Surrogate-model predictions for real and hypothetical materials (not calculations).

According to ML-DFT-r2SCAN, melt-quenched amorphous SnO2-Al2O3-In2O3 (15.7 mol% Al2O3 and 10.1 mol% In2O3, balance SnO2) (remark: a learned potential made the glass) has a dielectric constant κ (static) of 13.6.
According to ML-DFT-r2SCAN, glassy Si-Zr-Y-O (cation ratio Si:Zr:Y = 80:14:6) (remark: a learned potential made the glass) has a dielectric constant κ (static) of 5.59.
According to ML-DFT-r2SCAN, melt-quenched amorphous B0.43Al0.3La0.27O1.5 (remark: a learned potential made the glass) has a dielectric constant κ (static) of 11.0.
At the ML-DFT-r2SCAN level, melt-quenched amorphous Sb36Se8Si35Te21 (remark: a learned potential made the glass) shows a dielectric constant κ (static) of 21.9.